P4/mmm TiAl(101) on C2/c NdB3O6(10-1)
functional: ML-r2SCAN+rVV10 with HSE06 band edges
remark: this method failed a lab check; 4f levels left out
electron barrier: 3.0 eV

hexagonal MoSe2 (0001)/tetragonal ZrO2 (001) heterointerface
functional: ML-r2SCAN+rVV10 with HSE06 band edges
valence offset (film less substrate): 3.4 eV

RbPt3Si5Ga(001) surface [Pmmn]
functional: ML-r2SCAN
surface energy: 0.3 J/m²

gallium in titanium at 800 K
functional: ML-r2SCAN
free energy of segregation to grain boundaries: -0.3 eV

K3Bi2Br9 [P-3m1], (10-10) surface
functional: ML-r2SCAN
surface energy: 0.1 J/m²

KNa2P3O9 [P-1]
functional: ML-r2SCAN
remark: without LO-TO splitting
highest zone-center phonon: 1294 cm⁻¹

film of monoclinic HfSe3 (001) on trigonal Te (10-10)
functional: ML-r2SCAN+rVV10
remark: this method failed a lab check
work of separation: 0.3 J/m²

monolayer HfS2 on Bi(0001)
functional: ML-r2SCAN+rVV10 with HSE06 band edges
remark: this method failed a lab check
electron barrier: 0.2 eV

amorphous 78.8ZrO2–21.2Bi2O3 (mol%)
functional: ML-r2SCAN
remark: a learned potential made the glass
static dielectric constant: 26

LuNbO4 [P2/c], F on O's site
functional: ML-r2SCAN with HSE06 band edges
remark: further charges may be stable
transition level above valence band (+1/0): 4.0 eV

lead bismuth oxybromide [I4mm]
functional: ML-r2SCAN
bulk modulus: 46 GPa

CaPt3Ga2 [C2/m]
functional: ML-r2SCAN
plasma frequency: 3.7 eV

TaPt6Ge(10-10) surface [P63/mmc]
functional: ML-r2SCAN
work function: 5.1 eV

Sr2YBiSe5 [P-1], at 300 K
functional: ML-r2SCAN
isotopically pure lattice thermal conductivity: 1.4 W/(m K)

CdZn3O4 [P-43m], O migration by the interstitial mechanism, path: the easiest
functional: ML-HSE06 on a learned potential's paths
migration barrier: 1.1 eV

amorphous Hf37Sn38Si25 oxide
functional: ML-r2SCAN
remark: a learned potential made the glass
static dielectric constant: 13

K3AgMg2Cl8 [P-3m1]
functional: ML-r2SCAN+rVV10
hole mass: 8 m_e

Ag2BeSnTe4 [I-4]
functional: ML-r2SCAN
remark: without LO-TO splitting
highest zone-center phonon: 427 cm⁻¹

LiB20N20 [P2/m]
functional: ML-r2SCAN
formation energy: -1.3 eV per atom

La0.6Zr0.4O1.7 deposited on SiGe3
functional: ML-r2SCAN with hybrid band edges
remark: a learned potential made the glass; this method failed a lab check
electron barrier: 2.4 eV

antimony pentasulfide [R-3m]
functional: ML-r2SCAN+rVV10
predicted band gap: 0.2 eV

Cd3Ru2O9 [P3221]
functional: ML-r2SCAN
remark: without LO-TO splitting
highest zone-center phonon: 842 cm⁻¹

Rh(111) on Mo2N(001) (anti-anatase structure)
functional: ML-r2SCAN+rVV10
remark: this method failed a lab check
work of separation: 4.2 J/m²

amorphous Al36Ta24La25Ti15
functional: ML-r2SCAN
remark: a learned potential made the glass
density: 7.1 g/cm³

Mo (100) contact to PdS2 monolayer
functional: ML-r2SCAN+rVV10 with HSE06 band edges
remark: this method failed a lab check
electron barrier: 1.3 eV

ThGe [Cmcm], interstitial Ge (Ge_i) diffusion, path: the easiest
functional: ML-r2SCAN on a learned potential's paths
migration barrier: 0.5 eV

amorphous 36.9B2O3–30.1Al2O3–27.2P2O5–5.8TiO2 (mol%)
functional: ML-r2SCAN+rVV10
remark: a learned potential made the glass
density: 2.4 g/cm³

cubic SrF2 (111)/orthorhombic Zn2SnO4 (101) [spinel (111)] heterointerface
functional: ML-r2SCAN+rVV10 with HSE06 band edges
valence offset (film less substrate): -3.5 eV

AcTa2Ge2IO8 [P21]
functional: ML-HSE06
predicted band gap: 2.6 eV

tetragonal MoO2 (100) contact on orthorhombic LiC (011), coincidence cell 4
functional: ML-r2SCAN+rVV10 with HSE06 band edges
remark: this method failed a lab check
electron barrier: 3.6 eV

GaAs1−xPx (x = 0.125)/AlP heterostructure, coherently strained to (001)-oriented GaAs
functional: ML-HSE06 with spin–orbit coupling
remark: this method failed a lab check
hole barrier from the first layer into the second: 0.9 eV

Si/Si0.71875Ge0.25Sn0.03125 heterostructure, coherently strained to (001)-oriented Si0.25Ge0.75
functional: ML-HSE06 with spin–orbit coupling
remark: this method failed a lab check
electron barrier from the first layer into the second: 0.3 eV